Calculated results with some random noise added

approximate HSE06 gives the H_i defect next to the N interstitial in monoclinic HfO2 (remark: H_i–N_i can rearrange into a lower defect; N_i can rearrange into a lower defect) a fixed-charge binding energy for H_i(+1) + N_i(+1) → H_i–N_i(+2) of -0.05 eV.